compound; space group; system; method; remark; (+/0) level relative to the valence band maximum [eV]
BaS3; P-421m; Si on S's site; ML-HSE06; further charges may be stable; 0.68
NbS3; P-1; Te on S's site; ML-r2SCAN+rVV10 with HSE06 band edges; further charges may be stable; 0.44
ZnSe2O5; Pbcn; aluminum substitutional on zinc (Al_Zn); ML-r2SCAN with HSE06 band edges; further charges may be stable; 2.83
Al2PbGe2O8; P-3; oxygen vacancy (V_O); ML-DD-RSH-CAM; further charges may be stable; 3.21
half-Heusler NiYSb; -; tellurium substitutional on antimony (Te_Sb); ML-HSE06; further charges may be stable; 0.38
CaZn4S5; I-4m2; interstitial zinc (Zn_i); ML-r2SCAN with HSE06 band edges; further charges may be stable; 2.56
Sn2BeMgAs4; I-4; rhodium substitutional on magnesium (Rh_Mg); ML-HSE06; further charges may be stable; 0.38
CdGaPS; R3m; In on Cd's site; ML-r2SCAN with HSE06 band edges; further charges may be stable; 2.12